Pt₂As in P2₁/c by ML-r²SCAN -> elastic constant C11 259 GPa
Sr₂HgAs₂ in Cmc2₁ by ML-r2SCAN+rVV10 and r2SCAN -> maximum effective transverse piezoelectric coefficient e_31,f 0.90 C/m2